crystal, symmetry, theory, conduction-band effective mass [m₀]
MnCsLi2Br6, No. 2, ML-r²SCAN+U+rVV10, 3.5